# Approximate values from a learned model (not first-principles results)

ML-r2SCAN+rVV10 and r2SCAN predicts that ZnSrOTe (space group P63mc) has a largest longitudinal e of 0.4 C/m².